Estimates, from a fitted model

Columns: ML-estimated volume per atom [Å³]; ML-estimated modulus of rigidity [GPa]
Er5Si2Br9 29.9 14.8
RbZn2F5 14.26 25.9
LaAlCuO4 11.26 84
ZnTiPd2As2 16.19 42.3
Yb0.99Sc0.01 41.4 9.7
Sb0.25Au0.75SNF6 15.70 5.1
K4Sn5O12 14.54 51
BaB12H12O8 10.87 11.1
HfGe0.2Si0.8S 16.87 94
BaAl2AgF9 13.02 28.3
K2CrPbO5 17.38 13.9
Sr3P2Zn2H4CO14 11.16 33.2
NdNi2B2N0.92S0.08 (space group I4/mmm) 11.38 83
K2NiAs4H8O16 12.06 19.2
Cs4Cr2W3O14 17.32 29.4
As3KZn4 22.0 19.2
Ba4Sn6Se9Cl8 29.6 12.9
K2ZnSn3Se8 30.1 10.5
ErAsO4 12.83 62
Be2BN2Br 12.43 52
MnSbIO2 20.9 18.5
Ag2GeCoS4 20.8 20.4
Rh3Mn3B2O10 10.51 58
Mn2P0.75As0.25 12.91 64